Estimated by a model fitted to DFT

| formula | space group | system | functional | result |
|---|---|---|---|---|
| monoclinic HfO2 | - | nearest-neighbour pair of the Al_Hf substitutional defect and a vacancy left by a missing Hf atom | estimated HSE06 | complex binding energy, Al_Hf(-1) + v_Hf(0) → Al_Hf–v_Hf(-1) 0.77 eV |
| 4H-SiC | P63mc | aluminum on the carbon site next to an extra, interstitial fluorine atom | surrogate HSE06 | energy released by the reaction Al_C(0) + F_i(+1) → Al_C–F_i(+1) 2.01 eV |
| wurtzite GaN | - | Be atom occupying a Ga site next to W on the Ga site | ML-predicted HSE06 | E_B (neutral) 3.09 eV |
| α-quartz SiO2 | P3221 | As on Si's site next to interstitial vanadium (V, which isn't a vacancy) | ML-predicted hybrid DFT (HSE06) | binding energy (positive if they attract) (Fermi level at mid-gap) 2.2 eV |
| β-Ga2O3 | - | Cl substituting for O as a nearest neighbour of the C-on-Ga substitution | surrogate HSE06 | binding energy associated with C_Ga(+1) + Cl_O(+1) + 2 e⁻ → C_Ga–Cl_O(0) 0.98 eV |